cubic HgCo2Se4 (Fd-3m)
functional: ML-r²SCAN shifted to the HSE06 gap
direct absorption at 589 nm: 29.4 per μm

rhombohedral NaCa2CuH6 (R-3m)
functional: ML-r²SCAN shifted to the HSE06 gap
direct absorption at 589 nm: 0.0 per μm

cubic Rb2Sr2(CO3)3 (I2_13)
functional: ML-r²SCAN shifted to the HSE06 gap
direct absorption at 589 nm: 0.0 per μm

monoclinic Ba4Nb3F23 (Cc)
functional: ML-r²SCAN shifted to the HSE06 gap
direct absorption at 589 nm: 0.0 per μm